# Approximate values from a learned model

- MgSc11Ga2Te2Ru in P4/mmm: ML-r2SCAN volume 22.1 Å³/atom
- BiRe8Mn18As in Cmmm: ML-r2SCAN volume 14.7 Å³/atom
- TiAgK3O2F4 in Cm: ML-r2SCAN+rVV10 volume 15.9 Å³/atom
- Ru3CaSi2 in P6/mmm: ML-r2SCAN volume 16.0 Å³/atom
- Au3Cu2Zn12Y2 in R-3m: ML-r2SCAN volume 15.9 Å³/atom
- Ni5RuSi6 in Cmmm: ML-r2SCAN volume 11.5 Å³/atom
- Sr2GeTe3 in C2/m: ML-r2SCAN+rVV10 volume 34.2 Å³/atom
- Co8Mg3Y in R3m: ML-r2SCAN volume 13.8 Å³/atom
- Tl2Cs2O3 in C2/m: ML-r2SCAN+rVV10 volume 24.0 Å³/atom
- Au2Y7S2 in Imm2: ML-r2SCAN volume 25.8 Å³/atom
- Cu2RhTi2Sb2Si2 in Cmce: ML-r2SCAN volume 16.5 Å³/atom
- VMnCsO4 in C2: ML-r2SCAN volume 19.0 Å³/atom
- Ge14H10O4 in P2/c: ML-r2SCAN+rVV10 volume 16.7 Å³/atom
- Sr4U2WO12 in R-3: ML-r2SCAN volume 14.8 Å³/atom
- Sc5O5C in C2/m: ML-r2SCAN volume 11.8 Å³/atom
- LaHIF in R-3m: ML-r2SCAN+rVV10 volume 21.7 Å³/atom